Rough figures, taken from calculations and perturbed at random

Within approximate HSE, Li on Ga's site next to Mn on Ga's site in wurtzite GaN in P63mc is found to have a binding energy (positive if they attract) (Li_Ga(-2) + Mn_Ga(0) → Li_Ga–Mn_Ga(-2)) of 0.26 eV.

F on O's site next to Zr on Hf's site in HfO2 in Pca21 was studied in approximate HSE, where its binding energy (positive if they attract) (F_O(0) + Zr_Hf(0) → F_O–Zr_Hf(0)) equals 0.28 eV.

Within approximate HSE, a B-on-C substitution next to a vanadium-on-Si substitution in 4H-carborundum is found to have a binding energy (positive if they attract) (Fermi level at mid-gap) of 0.47 eV.